{"formula": "AlCr2", "sg": "I4/mcm, No. 140", "case": "(112) facet", "xc": "ML-DFT-PBEsol", "work function [eV]": 4.23}